Machine-learning estimates, not calculations

* crystalline InGaZnO4, with Ga and Zn ordered in rows, Hf_In-S_O complex: ML-estimated HSE06 complex binding energy, Hf_In(+1) + S_O(+4) → Hf_In–S_O(+5) -1.16 eV
* fluorite CeO2, single C atom replacing O adjacent to one C atom in an interstitial position: ML-HSE06 binding energy evaluated at mid-gap -0.53 eV